Formula	Space group	Method	Strongest infrared line wavenumber [1/cm]
MgSb₂SrZn	P3m1	ML-r2SCAN+rVV10 and r2SCAN	202